ML estimates (not calculations):

With ML-r2SCANh, we obtain for La2Hf2O7 [P21] a high-frequency dielectric constant ε<sub>∞</sub> of 4.14.

With ML-r²SCAN, we obtain for Zn2Se3O8 [C2/c] a high-frequency dielectric constant ε<sub>∞</sub> of 3.47.